- TiN(001)/SnO₂(110) interface: ML-r2SCAN+rVV10 with HSE06 band edges n-type Schottky barrier -0.60 eV
- RbNi₄Sb₃ (space group P4/mmm): ML-DFT-PBEsol E_form -0.21 eV atom⁻¹
- InW₃Te₃ (space group P6₃/m): ML-DFT (r2SCAN) αV/3 at 300 K 16.0 ×10⁻⁶ K⁻¹
- Y₀.₅Bi₀.₅InO₃/SrHfO₃ interface grown on KTaO₃(001): an ML model of a dielectric-dependent hybrid with spin–orbit coupling (remark: this method failed a lab check) band offset VBM(Y₀.₅Bi₀.₅InO₃) − VBM(SrHfO₃) 1.32 eV